Approximate values from a learned model for possibly hypothetical materials (not calculations)

ML-r2SCAN+rVV10 predicts that amorphous B2O3/SrO-doped SiO2 (4.7 mol% B2O3 and 3.1 mol% SrO) (remark: a learned potential made the glass) has an elastic modulus (E) of 61 GPa.
ML-r2SCAN+rVV10 predicts that Co(0001) on RuB2(210) (ruthenium diboride structure) (remark: this method failed a lab check) has a work of separation (WoS) of 3.81 J m⁻².
ML-r2SCAN, quasi-harmonic to first order gives Ti4HfGe (space group #22) an αV/3 at 300 K (r2SCAN) of 8.4 ppm/K.
ML-DFT (r2SCAN) gives BeAlBS4 (space group I-4) an average electron effective mass of 0.46 m_e.